# Learned estimates of DFT results for possibly hypothetical materials

## PdCrN (Pnma)
ML-r2SCAN results
energetic preference for ferromagnetism over the lowest-lying alternative ordering: -118 meV per magnetic atom

## TaCrMnGa (F-43m)
ML-r2SCAN results
energetic preference for ferromagnetism over the lowest-lying alternative ordering: 67 meV per magnetic atom

## Mn8P3Sb3 (C2)
ML-r2SCAN results
energetic preference for ferromagnetism over the lowest-lying alternative ordering: -86 meV per magnetic atom

## Nb2VB7O18 (P312)
ML-r2SCAN results
energetic preference for ferromagnetism over the lowest-lying alternative ordering: -1 meV per magnetic atom